C₁₅H₁₂O₅ [P-1], migration of the carbon interstitial, ion charge: 3, path: the easiest; ML-r2SCAN on a learned potential's paths; migration barrier: 0.83 eV
K₂ZrO₂(O₂) [Cmcm], at 300 kelvin; ML-r2SCAN+U; isotopically pure lattice thermal conductivity: 1.80 W/(m K)